A machine-learned model estimated all of the following values to approximate the stated functional; they are not calculations or measurements. Some random noise has been added.

Using ML-estimated r2SCAN+rVV10, we find that the separation energy per unit area (after relaxation, impurity kept on the side that minimizes the energy) for a layer of K(110) on a substrate of WSi2(001) (molybdenum disilicide structure) with an amount of Si equivalent to 0.83 ML sandwiched between them (remark: this method has passed no lab check, and failed one on pairs that react) is 1.37 J/m2.
Turning to wolframite-type MgWO4(010) covered first with 5.1 atoms/nm² of H and then with Au(111) (remark: not checked against measurements), the ML-estimated r2SCAN work of separation after relaxation amounts to 0.0 J/m2.
For the pair binding energy for Ni occupying one Ga site and Sb substituting for Ga on neighbouring sites in β-Ga2O3 (remark: all defects neutral), the ML-estimated HSE06 value is about 0.5 eV.
Result for Pd substituting for Ga paired with the Se-on-P substitution at nearest-neighbour distance in zinc-blende GaP, ML-estimated HSE06 level, defect-pair binding energy (all species neutral, positive for attraction): 1.05 eV.
Using ML-estimated r2SCAN, we find that the bulk-to-interface segregation energy for interstitial F at the buried interface of Pd (fcc)-covered Ge(001) (remark: an idealized interface) is about -0.8 eV.
Estimated relaxed interfacial work of separation for a film of K(110) on Ta-ended tungsten carbide-type TaN(0001) with 1.33 ML of O at the interface (remark: this method has passed no lab check, and failed one on pairs that react) (ML-estimated r2SCAN+rVV10): 1.0 J/m2.
In the ML-estimated r2SCAN description of the HfSi2/SiGe(001) heterointerface hosting the Nb interstitial (remark: an idealized interface), the interface segregation energy (referenced to the dopant inside the semiconductor, negative if the best interface site attracts it) is about -2.65 eV.
For one N atom in place of a host Si atom and Nb occupying one Ge site in adjacent positions in the SiGe (F-43m) lattice, ML-estimated HSE06 gives the neutral-pair binding energy as 2.5 eV.
Applied to Ru(0001) bonded to Sr-ended SrSnO3(010) (orthorhombic perovskite structure) with Mg at a dose of 3.1e14 cm^-2 in between (remark: not checked against measurements), ML-estimated r2SCAN gives the relaxed separation work as about 1.21 J/m².
In ML-estimated r2SCAN, the dopant segregation energy associated with S substituting for Si placed at the PtSn2 (relaxed from COD 1539835)-on-Si(001) interface (remark: an idealized interface) is about -2.14 eV.
Applied to a defect pair in SiGe with one Cr atom in place of a host Ge atom next to Ni substituting for Ge, ML-estimated HSE06 gives the binding energy (drop in energy from two distant neutral defects to one neutral pair) as about -0.07 eV.
With exchange and correlation described by ML-estimated r2SCAN+rVV10, the work of separation (relaxed separated slabs minus the joined interface, per unit area, with the impurity on its preferred side) for a film of Au(111) on MoC(10-10) (tungsten carbide structure) with 0.25 ML of Mg at the interface (remark: this method has passed no lab check, and failed one on pairs that react) is 2.0 J/m².
For the Fe interstitial at the interface that Si(111) forms with PdGe (remark: an idealized interface), we find the ML-estimated r2SCAN interfacial segregation energy (energy at the preferred interface site, taking the semiconductor interior as zero) to be about -1.74 eV.
In ML-estimated HSE06, the neutral-pair binding energy (positive when the pair is more stable than its separate neutral parts) associated with a substitutional Cr atom and Ni at an interstitial site side by side in C (Fd-3m) is 4.8 eV.
Within the ML-estimated r2SCAN approximation, the dopant segregation energy for an extra N atom between lattice sites sitting between the Mo3Ge (A15) film and the SiGe(110) surface (remark: an idealized interface) takes the value about -1.5 eV.
